Neural-network predictions for materials that may not exist:

When cadmium on the indium site in In₃RhO₆ (space group Ia-3, no. 206) is calculated with ML-r²SCAN, against HSE06's band edges, the defect's deepest level, from the nearer band edge is 0.63 eV.
We ran ML-r²SCAN, against HSE06's band edges on a copper interstitial in SrHfO₃ (space group I4/mcm, no. 140) and found that its defect's deepest level, from the nearer band edge is 2.10 eV.
When a zinc substitutional in C (space group Fd-3m, no. 227) is calculated with ML-r²SCAN, against HSE06's band edges, the defect's deepest level, from the nearer band edge is 2.18 eV.
We ran ML-r²SCAN, against HSE06's band edges on nitrogen on the oxygen site in KMg₃Pd(AsO₄)₃ (space group C2/c, no. 15) and found that its defect's deepest level, from the nearer band edge is 1.36 eV.
We ran ML-r²SCAN, against HSE06's band edges on interstitial N in Cu2Al2SeS3 (space group C2) and found that its defect's deepest level, from the nearer band edge is 1.20 eV.
We ran ML-r²SCAN, against HSE06's band edges on a nickel interstitial in CaO (space group Fm-3m, no. 225) and found that its defect's deepest level, from the nearer band edge is 1.99 eV.
When manganese on the titanium site in Ba₇SrTi₈O₂₄ (space group I4mm, no. 107) is calculated with ML-r²SCAN, against HSE06's band edges, the defect's deepest level, from the nearer band edge is 0.99 eV.
When sodium on the carbon site in BaCa(CO₃)₂ (space group C2/c, no. 15) is calculated with ML-r²SCAN, against HSE06's band edges, the defect's deepest level, from the nearer band edge is 2.17 eV.
We ran ML-r²SCAN, against HSE06's band edges on ruthenium on the niobium site in CuZnNb₂Si₃BN₈ (space group Pc, no. 7) and found that its defect's deepest level, from the nearer band edge is 0.67 eV.
When lithium on the magnesium site in Mg₂SnGeP₄ (space group I-4, no. 82) is calculated with ML-r²SCAN, against HSE06's band edges, the defect's deepest level, from the nearer band edge is 0.273 eV.
We ran ML-r²SCAN, against HSE06's band edges on a hydrogen interstitial in YNbO₄ (space group C2/c, no. 15) and found that its defect's deepest level, from the nearer band edge is 1.26 eV.
We ran ML-r²SCAN+rVV10, against HSE06's band edges on vanadium on the nitrogen site in Ba₃BiN₃ (space group R-3, no. 148) and found that its defect's deepest level, from the nearer band edge is 0.386 eV.
We ran ML-r²SCAN, against HSE06's band edges on an iridium interstitial in α-La₂W₂O₉ and found that its defect's deepest level, from the nearer band edge is 1.96 eV.
We ran ML-r²SCAN, against HSE06's band edges on a selenium interstitial in Ta₂O₅ (space group C2/c, no. 15) and found that its defect's deepest level, from the nearer band edge is 2.09 eV.
We ran ML-r²SCAN+rVV10, against HSE06's band edges on lithium on the zinc site in CdZn₃Se₄ (space group Pmn2₁, no. 31) and found that its defect's deepest level, from the nearer band edge is 0.269 eV.
When interstitial Cl in MgBeSn2As4 (space group I-4) is calculated with ML-r²SCAN+rVV10, against HSE06's band edges, the defect's deepest level, from the nearer band edge is 0.462 eV.
When a nitrogen interstitial in TiO₂ (space group Pca2₁, no. 29) is calculated with ML-r²SCAN, against HSE06's band edges, the defect's deepest level, from the nearer band edge is 2.02 eV.
We ran ML-r²SCAN, against HSE06's band edges on Mn on Al's site in AlN (space group P63mc) and found that its defect's deepest level, from the nearer band edge is 2.70 eV.
When germanium on the phosphorus site in TiP₂TeSe₅ (space group Cc, no. 9) is calculated with ML-r²SCAN+rVV10, against HSE06's band edges, the defect's deepest level, from the nearer band edge is 0.453 eV.
We ran ML-r²SCAN, against HSE06's band edges on a lithium interstitial in In₆WO₁₂ (space group R-3, no. 148) and found that its defect's deepest level, from the nearer band edge is 0.259 eV.
When Ag on Si's site in Ga4SiO8 (space group C2/m) is calculated with ML-r²SCAN, against HSE06's band edges, the defect's deepest level, from the nearer band edge is 2.10 eV.
When beryllium on the aluminum site in Na₃Ba₃AlP₄ (space group P6₃mc, no. 186) is calculated with ML-r²SCAN, against HSE06's band edges, the defect's deepest level, from the nearer band edge is 0.387 eV.
When iron on the scandium site in YSc₃O₆ (space group Ia-3, no. 206) is calculated with ML-r²SCAN, against HSE06's band edges, the defect's deepest level, from the nearer band edge is 1.85 eV.
When boron on the silicon site in Si₃Ag₁₈Mo₂SeO₂₄ (space group R-3m, no. 166) is calculated with ML-r²SCAN, against HSE06's band edges, the defect's deepest level, from the nearer band edge is 0.358 eV.